At the ML-r²SCAN+U shifted to the HSE06 gap level, NaTlCu2F8 (space group I422) shows a coefficient of direct absorption for 589 nm light of 0 per μm.
At the ML-r²SCAN shifted to the HSE06 gap level, Y$_{4}$La$_{4}$Se$_{9}$S$_{3}$ (space group P2$_{1}$, No. 4) shows a coefficient of direct absorption for 589 nm light of 0 per μm.